Approximate values from a learned model for known or invented materials

amorphous P56Y34La10 oxynitride with 33% N; ML-r2SCAN (remark: a learned potential made the glass); static dielectric constant 12.3
amorphous Ag86P14 oxynitride with 33% N; ML-r2SCAN (remark: a learned potential made the glass); static dielectric constant 17.3
a-Si0.69N0.13C0.11B0.07 (2.835 g/cm3); ML-r2SCAN (remark: a learned potential made the glass); static dielectric constant 18.5
a-Sn0.64Si0.25Hf0.11O2; ML-r2SCAN (remark: a learned potential made the glass); static dielectric constant 12.0
Al2O3-BaO-Ta2O5-Y2O3 glass (32 mol% Al2O3, 14.1 mol% Ta2O5 and 10.2 mol% Y2O3, balance BaO); ML-r2SCAN (remark: a learned potential made the glass); static dielectric constant 12.6
a-Hf0.59Zr0.41OxNy (N/(N+O) = 0.22); ML-r2SCAN (remark: a learned potential made the glass); static dielectric constant 24.1
a-B0.38Si0.34Al0.28OxNy (N/(N+O) = 0.29); ML-r2SCAN (remark: a learned potential made the glass); static dielectric constant 5.71
amorphous Zr34La31Ba21Ni14 oxide; ML-r2SCAN (remark: a learned potential made the glass); static dielectric constant 20.3